# Output of a DFT surrogate for real and hypothetical materials (not simulated directly)

formula & method & remark & conduction-band offset ΔE_c (Hf₀.₈Si₀.₂O₂ relative to GaN) [eV] \\
\hline
GaN/amorphous Hf₀.₈Si₀.₂O₂ interface & ML-r²SCAN with hybrid band edges & a learned potential made the glass; this method failed a lab check & 2.31 \\